Source of all values: a machine-learned model estimating the named method's output, not calculations or measurements. Some random noise has been added.

Method: ML-predicted HSE06; property: Eb for neutral pair from neutral constituents (> 0 is attractive); structure: the complex formed by Sc on a lattice site and vanadium on a lattice site in Si-I; value: 3.35 eV.
The ML-predicted HSE06 value of the complex binding energy for neutral defects (energy released on pairing) for a substitutional Sn dopant paired with Fe in an interstitial position in diamond cubic Si (Fd-3m) is 0.25 eV.
For Te on Si's site next to interstitial Nb in diamond cubic Si (Fd-3m), we find the ML-predicted HSE06 E_bind (neutral defects, positive = bound) to be about 0.83 eV.
Note on Ag on Si's site next to Ga on Si's site in zinc-blende SiGe (F-43m, an ordered alloy): E_bind (> 0 is attractive) for neutral defects with ML-predicted HSE06 is about 0.3 eV.
Within ML-predicted HSE06, the binding energy (positive if they attract) (between neutral defects) for the O_Ge-Mn_Ge complex in diamond-cubic Ge (Fd-3m) comes to 1.87 eV.
In the ML-predicted HSE06 description of the Au_i defect bound to the vacancy-dopant cluster Be2V in diamond cubic Si (Fd-3m) (remark: all defects neutral), the binding energy of the added interstitial is 4.86 eV.
For Sc on Si's site next to interstitial Mn in diamond cubic Si (Fd-3m), ML-predicted HSE06 gives the Eb (neutral defects, positive if bound) as 2.6 eV.
Turning to a single C2Sb2V defect in diamond cubic Si (Fd-3m), the ML-predicted HSE06 total association energy (energy released when the vacancy and all dopants come together, all species neutral) amounts to about 4.39 eV.
For $\mathrm{Co_{i}}$–$\mathrm{S_{i}}$ in diamond cubic elemental silicon, the binding energy E$_b$ (energy released on pairing) for neutral defects expected from ML-predicted HSE06 is about 1.1 eV.
Q: What is the ML-predicted HSE06 binding energy Eb (positive = bound) for neutral pair from neutral constituents for Bi on Ge's site next to Nb on Si's site in zinc-blende SiGe (F-43m, an ordered alloy)? A: 1.96 eV.
The entry for the dopant-decorated vacancy BiP3V in diamond cubic Si (Fd-3m) records the ML-predicted HSE06 total complex binding energy (summed formation energies of the neutral constituents minus that of the neutral cluster) as about 7.4 eV.
ML-predicted HSE06 | the C_i defect attached to the dopant-decorated vacancy B3V in silicon-I | trap binding energy (last interstitial only, all species neutral, positive if trapped) | 3.7 eV
The entry for the defect in diamond-cubic germanium made by adding interstitial Zn to the vacancy-dopant cluster Al3V (remark: all defects neutral) records the ML-predicted HSE06 interstitial-to-cluster binding energy as 2.7 eV.
Q: What is the ML-predicted HSE06 association energy (isolated defects minus complex) for neutral pair from neutral constituents for a substitutional H impurity at the Si site neighboring a substitutional As impurity at the Ge site in zinc-blende Si0.5Ge0.5 (ordered alloy phase)? A: 1.7 eV.
The ML-predicted HSE06 result for the pair binding energy for neutral pair from neutral constituents (isolated defects minus complex) of cadmium on the silicon site neighboring vanadium on the silicon site in zinc-blende Si$_{0.5}$Ge$_{0.5}$ (ordered alloy structure) is about 0.86 eV.
